Surrogate-model predictions

{"formula": "ferroelectric orthorhombic HfO2", "case": "P at a Hf site beside La on the Hf site", "xc": "ML-predicted HSE06", "binding energy for La_Hf(-1) + P_Hf(-1) → La_Hf–P_Hf(-2) [eV]": 0.28}
{"formula": "α-Al2O3", "case": "complex of Si on the O site and a Cl atom at an interstitial site", "xc": "estimated HSE06", "binding energy (positive if they attract) (between neutral defects) [eV]": 2.07}
{"formula": "3C-SiC", "sg": "F-43m", "case": "nearest-neighbour configuration of a single K interstitial and Sn at a site normally held by Si", "xc": "ML-predicted HSE06", "complex binding energy with E_F at mid-gap [eV]": 0.11}